Surrogate-model predictions

Compound  Space group  Case  Functional  Binding energy (positive if they attract) (C_i(-2) + Cl_i(-1) → C_i–Cl_i(-3)) [eV]
monoclinic ZrO2  P21/c  carbon atom at an interstitial site paired with an extra, interstitial chlorine atom  surrogate HSE06  0.22